The following values are all machine-learning estimates of the named functional's results, rather than calculations or measurements. Some random noise has been added.

The ML-HSE06 hybrid DFT prediction for the binding energy (positive if they attract) (between neutral defects) of a Si–Nb defect pair (Si$_{In}$–Nb$_{i}$) in bixbyite In$_{2}$O$_{3}$ (Ia-3) is about 0.3 eV.
The entry for the dopant-decorated vacancy B2Be2V in diamond-cubic Ge (Fd-3m) records the ML-HSE06 hybrid DFT total neutral-cluster binding energy as 1.7 eV.
Q: What is the ML-r2SCAN meta-GGA work of separation (relaxed, with the impurity staying on whichever surface gives the lower energy) for indium (101) in contact with Al-ended aluminum diboride (0001) across an interface containing boron impurities at 5.7e14 cm⁻² (remark: not checked against measurements)? A: about 0.87 J m-2.
Our ML-HSE06 hybrid DFT estimate of the binding energy Eb for neutral defects (positive = bound) for the As_O–As_Zr center in monoclinic ZrO₂ is about 4.4 eV.
The ML-HSE06 hybrid DFT prediction for the attachment energy (one extra neutral interstitial joining a neutral cluster, positive if bound) of the dopant-decorated vacancy Al4V in diamond cubic Si (Fd-3m) after capturing the hydrogen interstitial is 1.9 eV.
Within the ML-HSE06 hybrid DFT approximation, the E_bind (> 0 is attractive) for neutral defects for zirconium at an interstitial site neighboring substitutional strontium in α-Ge takes the value about 2.56 eV.
If ML-r2SCAN meta-GGA is used for an interstitial chromium atom at the interface between gadolinium monosilicide and germanium (110) (remark: an idealized interface), the resulting dopant segregation energy (best interface site relative to the semiconductor interior, negative if the interface is preferred) is -2.96 eV.
Q: What is the ML-HSE06 hybrid DFT complex binding energy (> 0 is attractive) for neutral defects for vanadium at a substitutional site complexed with calcium at a substitutional site in diamond cubic Si (Fd-3m, no. 227)? A: 3.2 eV.
When the vanadium interstitial neighboring lanthanum on the germanium site in zinc blende Si0.5Ge0.5 (F-43m, ordered mixed crystal) is treated with ML-HSE06 hybrid DFT, the complex binding energy (positive = bound) for neutral pair from neutral constituents is 2.06 eV.
Question: For an interstitial boron atom where amorphous Ti0.8Si0.2O2 meets SiGe (100) (remark: an idealized interface; a learned potential made the glass), what is the segregation energy (energy change on moving the dopant from inside the semiconductor to its most stable interface site) in ML-r2SCAN meta-GGA? Answer: about -3.7 eV.
The interfacial work of separation that ML-r2SCAN+rVV10 assigns to the interface between potassium (110) and Hf-ended hafnium diboride (0001) containing silicon at a dose of 6.3e14 cm^-2 (remark: this method has passed no lab check, and failed one on pairs that react) is about 1.2 J m-2.
When the nickel (111)/aluminum nitride (10-10) interface with 8.9 atoms of hydrogen per square nanometre (remark: this method failed its lab check) is treated with ML-r2SCAN+rVV10, the impurity-modified work of separation is 1.4 J m-2.
